Crystal, Space group, Theory, Debye temperature from the mean phonon frequency [K]
SrCaH4, No. 36, ML-r2SCAN, 1197
Rb3Li2YMo4O16, No. 122, ML-r2SCAN, 677
TiZn3, No. 194, ML-r2SCAN, 314
SrZnOTe, No. 186, ML-r2SCAN+rVV10, 359
CaMnSnS3O, No. 166, ML-r2SCAN+U, 411
MoO2F2, No. 155, ML-r2SCAN, 721
PaBi2AsO8, No. 146, ML-r2SCAN, 619
Cs2ZnPt2O6, No. 12, ML-r2SCAN, 595
GdAgOSe, No. 129, ML-r2SCAN, 355
Cs2NaAlH6, R-3m, ML-r2SCAN, 1137
DyO(NO3), No. 54, ML-r2SCAN+rVV10, 972
Ba5Dy8Zn4O21, No. 87, ML-r2SCAN, 519
Ca2Fe3O4F2, No. 139, ML-r2SCAN, 537
CeHf3Cu2O10, P-4m2, ML-r2SCAN, 630
Bi2MnMoO8, No. 65, ML-r2SCAN+U, 601
Na2In2SiSe6, No. 9, ML-r2SCAN+rVV10, 297